Estimated by a model fitted to DFT

formula  symmetry  case  functional  result
diamond-cubic germanium  Fd3̄m, No. 227  Pt_Ge–Ga_Ge complex  ML-estimated HSE06  pair binding energy for EF at midgap (positive means attraction) 0.26 eV
monoclinic HfO2  P21/c  Nb on Hf's site next to Ta on Hf's site  surrogate HSE06  pair binding energy for Fermi level at the host's own trapped hole's level (positive means attraction) -0.15 eV
CuAu-I ordered In₀.₅Ga₀.₅As  -  O_As–Cd_Ga complex, compositionally ordered alloy  ML-predicted HSE06  pair binding energy for Cd_Ga⁻¹ + O_As⁺¹ -> (Cd_Ga–O_As)⁰ (positive means attraction) 0.89 eV
tetragonal zirconium silicate  I4₁/amd, No. 141  Hᵢ–C_Si complex  estimated HSE06  pair binding energy for neutral defects (positive means attraction) 1.8 eV
wurtzite GaN  P63mc  In on Ga's site next to Lu on Ga's site  surrogate HSE06  pair binding energy for In_Ga⁰ + Lu_Ga⁰ -> (In_Ga–Lu_Ga)⁰ (positive means attraction) -0.04 eV
beta-silicon carbide  -  Bi_C–Bi_C complex  estimated HSE06  pair binding energy for EF at the VBM (positive means attraction) -0.97 eV
rhombohedral LaAlO3  R-3c  Re on Al's site next to a vacancy of O  estimated HSE06  pair binding energy for Re_Al⁻¹ + Va_O⁰ + e⁻ -> (Re_Al–Va_O)⁻² (positive means attraction) 1.13 eV
corundum (alumina)  -  Fe_Al–As_Al complex  ML-predicted HSE06  pair binding energy for As_Al⁺² + Fe_Al⁰ -> (As_Al–Fe_Al)⁺² (positive means attraction) 0.09 eV